Compound; Method; Unrelaxed W_sep [J/m2]
single-layer ZrSe3 supported on Pb(100); ML-r2SCAN+rVV10; 0.72
single-layer GaS supported on Ag(100); ML-r2SCAN+rVV10; 0.47
monolayer HfS2 on RhTe2; ML-r2SCAN+rVV10; 0.26
single-layer WSi2N4 supported on Ag(111); ML-r2SCAN+rVV10; 0.45
single-layer GaTe supported on AuAl2(111); ML-r2SCAN+rVV10; 0.44
single-layer PbI2 supported on Cd(10-10); ML-r2SCAN+rVV10; 0.25
single-layer SnO supported on 1T-TaSe2; ML-r2SCAN+rVV10; 0.24
single-layer WSe2 supported on NiTe2; ML-r2SCAN+rVV10; 0.30
monolayer TiS3 on VN(100); ML-r2SCAN+rVV10; 0.79
single-layer ZrS2 supported on Ta2Se; ML-r2SCAN+rVV10; 0.43
single-layer WSSe (Se side down) supported on PdTe2; ML-r2SCAN+rVV10; 0.29
single-layer SnSe2 supported on Zn(0001); ML-r2SCAN+rVV10; 0.65
monolayer Sb2Te3 on Ag(100); ML-r2SCAN+rVV10; 0.85
single-layer phosphorene supported on Ir(111); ML-r2SCAN+rVV10; 3.42
single-layer HfS2 supported on ZrSiSe; ML-r2SCAN+rVV10; 0.25
single-layer SnS2 supported on Cu(100); ML-r2SCAN+rVV10; 3.89
monolayer ZrSe2 on Fe(110); ML-r2SCAN+rVV10; 1.62
monolayer PbI2 on Sn(100); ML-r2SCAN+rVV10; 0.25
single-layer GaTe supported on Pd(111); ML-r2SCAN+rVV10; 1.44
monolayer GaTe on NbN(100); ML-r2SCAN+rVV10; 0.86
single-layer PtTe2 supported on Pb(111); ML-r2SCAN+rVV10; 0.53
single-layer PbI2 supported on ZrTe2; ML-r2SCAN+rVV10; 0.20
single-layer α-In2Se3 (octahedral In down) supported on PdBi2; ML-r2SCAN+rVV10; 0.49
monolayer ZrS3 on ZrC(100); ML-r2SCAN+rVV10; 0.58
single-layer PtTe2 supported on Cd(0001); ML-r2SCAN+rVV10; 0.57
single-layer α-In2Se3 (tetrahedral In down) supported on As(0001); ML-r2SCAN+rVV10; 0.23
single-layer PdSe2 supported on Cu(111); ML-r2SCAN+rVV10; 1.87
single-layer BiOBr supported on 1T-TaSe2; ML-r2SCAN+rVV10; 0.23
single-layer SnS2 supported on Cu3Au(111); ML-r2SCAN+rVV10; 1.33
single-layer GaS supported on Pb(110); ML-r2SCAN+rVV10; 0.28
single-layer InSe supported on Os(0001); ML-r2SCAN+rVV10; 2.15
single-layer SnSe supported on Zr(10-10); ML-r2SCAN+rVV10; 4.35